Estimates, from a fitted model

Columns: ML-estimated bandgap [eV]; ML-estimated volume modulus [GPa]; ML-estimated fusion temperature [K]; ML-estimated formation enthalpy [eV per atom]
KGd3Se2S3: 2.46 48.4 1800 -2.19
Ca2Bi0.02Sb1.98S3O2: 2.17 39.8 1200 -1.69
MgSc4Te3O13: 4.19 87 1600 -2.66
Ti0.8Sn0.2O2: 3.13 206 1800 -2.98
K4Zn3Cr2S8: 1.95 34.2 1300 -1.18
Li16Al3BiS14: 3.09 39.3 1200 -1.40
ScWN3 [R3c]: 1.65 195 1900 -1.03
Cs2ZrI6: 2.30 11.3 1000 -1.47
TlSbAs2Se6: 1.21 24.6 720 -0.21
Li2MgGeSe4: 2.34 37.9 1000 -1.05
CrBr: 1.96 25.5 1100 -0.68
Cs2.55K0.45Nb2AsSe11: 1.42 17.5 920 -0.81
CrP0.5Hf0.5Se3: 0.86 43.3 1400 -0.81
MgZrSe3: 1.71 55 1500 -1.50
Ir0.7Ti0.3O2: 1.01 278 1800 -1.52
Sn0.96Cr0.04S2: 1.98 30.6 1100 -0.53
TeMo2Co0.15Se2.85: 1.04 51 1400 -0.61
Sb0.98Bi0.02SI: 1.87 20.3 690 -0.32
Sm4Se1.8S1.2O4: 2.11 93 1800 -3.11
Rb2Pt0.95Ni0.05N2: 1.07 31.0 930 -0.21
H6Ni2O5: 3.94 46.6 790 -1.11
ZrHf0.72Ti0.28Se4: 0.68 36.7 1500 -1.43
CsSn0.84Ge0.16Br3: 1.86 16.9 730 -1.35
Lu0.995Eu0.005PO4 [I4_1/amd]: 8.73 172 2000 -3.40
CsP: 1.25 16.4 910 -0.55
Pb0.98Ag0.02Se: 0.25 51 1300 -0.49
CdTm2O4 [Pnma]: 4.10 140 2100 -3.19
Ag0.7Na0.3I [Fm-3m]: 2.86 17.4 630 -0.64
MnO7Sr2Ti2: 2.44 131 1800 -3.20
SrAgB3S6 [Cc]: 2.81 30.6 1000 -0.82
Rh1.3Fe1.7S4: 0.35 99 1400 -0.55
YbTlIn2S5: 1.67 47.6 1300 -1.09